{"compound": "amorphous Si17Sb26Se57", "method": "ML-HSE06", "remark": "a learned potential made the glass", "estimated band gap excluding tail states [eV]": 2.16}
{"compound": "amorphous 76SiO2–19.8TiO2–4.2Sc2O3 (mol%)", "method": "ML-HSE06", "remark": "a learned potential made the glass", "estimated electronic gap counting tail states [eV]": 4.82}
{"compound": "amorphous Si27In9Se64", "method": "ML-r2SCAN+rVV10", "remark": "a learned potential made the glass", "formation energy [eV/atom]": -0.42}
{"compound": "amorphous Hf0.76Lu0.24O0.752N0.752", "method": "ML-r2SCAN", "remark": "a learned potential made the glass", "zero-frequency dielectric constant": 23.1}